Q: What does ML-r2SCAN+U, with HSE06's ε∞ give for Fe2TeO6 (space group P42/mnm)?
A: The static relative permittivity is 16.3.

Task: estimate the ML-r²SCAN result for neutral V_O in Cs2CeO3 (space group No. 36) (O-rich).
Answer: formation energy E_f 4.89 eV